# Values estimated by a neural network for materials that may not exist (not calculations)

| Formula | Symmetry | Method | Adsorption energy E_ads of CO calculated with the HSE06 hybrid functional [eV] |
|---|---|---|---|
| Cu1 Ni12 Ta1 Zn2(101) surface | P4/mmm | an ML model of the study of adsorption in HSE06 (starting from r²SCAN's structures) | -2.15 |